# Machine-learning estimates for possibly hypothetical materials (not simulated directly)

[ML-r2SCAN+D3] non-crystalline Ge46Se24Si22Te8 (remark: a learned potential made the glass): predicted gap without tail states = 1.3 eV
[ML-HSE06] Mg1 O3 Si1 (space group R-3), Pt(Mg) defect (remark: further charges may be stable): (+/0) CTL above the VBM = 3.4 eV
[ML-r2SCAN+rVV10 with HSE06 band edges] TaC(100)/monolayer SnSe (remark: this method failed a lab check): Schottky barrier height for electrons = 0.4 eV
[ML-HSE06] As1 Cu1 Ge1 Se1 (space group P21/m): εs = 13
[ML-PBEsol] intermetallic WFePt2 (space group Pmmm): ρ(300 K) = 16 μΩ·cm
[ML-HSE06] BaCaTa4In2Bi2O18 (space group C2/m), Ta vacancy (remark: further charges may be stable): (+/0) CTL above the VBM = 0.7 eV
[ML-r2SCAN+rVV10] As2 O7 Zr1 (space group P21/c) (remark: without LO-TO splitting): ω_max(Γ) = 1024 1/cm
[ML-HSE06] SrCa2O3 (strontium calcium oxide) (space group Fddd), Ho(Ca) defect (remark: further charges may be stable; 4f levels left out): (+/0) CTL above the VBM = 5.1 eV
[ML-r2SCAN] Zr2Rh (space group I4/mmm), (100) surface: surface energy = 2.0 J/m2
[ML-r2SCAN+rVV10 with HSE06 band edges] ThO2(110) (Fm-3m) deposited on Ba2ZnAs2(001) (I4/mmm), fit 3: valence band lineup (ThO2 measured from Ba2ZnAs2) = -3.7 eV
[ML-r2SCAN+rVV10] non-crystalline ZrO2-Y2O3-La2O3 (molar ratio 78.8:14.5:6.7) (remark: a learned potential made the glass): energy of formation = -3.7 eV per atom
[ML-HSE06 with spin–orbit coupling] In0.25Ga0.75As0.1875Sb0.8125/Al0.0625Ga0.9375As0.4375Sb0.5625 on In0.4375Ga0.5625As(110) (remark: this method failed a lab check): valence band lineup (In0.25Ga0.75As0.1875Sb0.8125 measured from Al0.0625Ga0.9375As0.4375Sb0.5625) = 0.4 eV
[ML-r2SCAN+rVV10 with HSE06 band edges] Fm-3m ScSe(100) on C2/m Ga2O3(100) (remark: this method failed a lab check): Schottky barrier height for electrons = -0.1 eV
[ML-r2SCAN] LaYAlH2 (lanthanum yttrium aluminum hydride) (space group Cmcm), (221) slab: surface energy = 1.0 J/m2
[ML-r2SCAN, quasi-harmonic to first order] Zn2SiO4 phase II: mean linear thermal expansion coefficient at 300 K from r2SCAN = 2 ×10⁻⁶ K⁻¹
[ML-r2SCAN+U] PtTi2O6 (platinum titanium oxide) (space group Pnc2): effective mass of electrons = 1.4 mₑ